Neural-network predictions.

1. HfTiCSe (P-6m2): ML-PBEsol ρ(300 K) 19.8 μΩ cm
2. Y10Sc4Si2GeTe13 (R-3m, #166): ML-r²SCAN ρ(300 K) 52 μΩ cm
3. TaW2C (Cmcm): ML-r²SCAN ρ(300 K) 20.1 μΩ cm
4. NaZr5Cr3Bi3As (C2/m): ML-PBEsol with spin–orbit coupling ρ(300 K) 135 μΩ cm
5. V3N2 (R-3c, #167): ML-r²SCAN ρ(300 K) 58 μΩ cm
6. MoRe4C3 (P-6m2, #187): ML-r²SCAN ρ(300 K) 13.0 μΩ cm
7. Sr3Y2Si3 (Fmm2, #42): ML-r²SCAN ρ(300 K) 147 μΩ cm
8. ZnDy (C2/m, #12): ML-r²SCAN ρ(300 K) 66 μΩ cm